Rough figures, taken from calculations and perturbed at random

When the point defect Ta_Hf in o-hafnium dioxide (Pca21) is calculated with approximate hybrid DFT (HSE06) (remark: some electrons of Ta_Hf(-4) may be the host's own; some electrons of Ta_Hf(-5) may be the host's own; Ta_Hf(-5) may not be converged), the charge-state transition level (4-/5-) referenced to the VBM is 5.55 eV.

When a Zn_Al-C_Al pair in corundum (aluminium oxide) is calculated with approximate hybrid DFT (HSE06) (remark: C_Al–Zn_Al(-3) has rearranged away from the named sites; the host may rearrange around C_Al–Zn_Al(-3)), the charge-state transition level (2-/3-) referenced to the VBM is 6.54 eV.

When an Y_Zr-F_O pair in ordered Hf0.5Zr0.5O2 (Pc) (atomically ordered alloy) is calculated with approximate hybrid DFT (HSE06), the charge-state transition level (0/2-) referenced to the VBM is 5.16 eV.

We ran approximate hybrid DFT (HSE06) on a Va_In-Mg_Zn pair in IGZO (P2/m) (atomically ordered alloy) (remark: Mg_Zn–v_In(-2) can rearrange into a lower defect; Mg_Zn–v_In(-3) can rearrange into a lower defect; Mg_Zn–v_In can rearrange into a lower defect) and found that its charge-state transition level (2-/3-) referenced to the VBM is 1.61 eV.